Machine-learning estimates, not calculations

At the estimated HSE06 level, the 1NN complex of a single Sn atom replacing Hf with the Na interstitial in monoclinic HfO2 shows a binding energy (positive if they attract) (between neutral defects) of 1.19 eV.